Ga3CoTc3Rh9 [I41/amd], (Rh_Ga + Ga_Rh) defect complex, charge: 0 by ML-r2SCAN meta-GGA => formation energy of a close antisite pair 0.77 eV
Be3Ge2O7 [Cmc21], (Be_Ge + Ge_Be) defect complex, charge: 0 by ML-r2SCAN+U => formation energy of a close antisite pair 1.03 eV